Estimates, from a fitted model

Table. ML-estimated thermal conductivity [W/mK].
ZnSb2Si (Pna2_1, #33) = 11.3
Sr4H2Pt2C3O15 = 1.38
Cs2NaBiIBr7 = 0.219
ZnSb0.1As0.9 = 1.72
CaZn3Ge2 = 4.98
HgHfS3 = 1.21
AgCdBi (F-43m, #216) = 23.1
CsLa2SbO6 = 1.73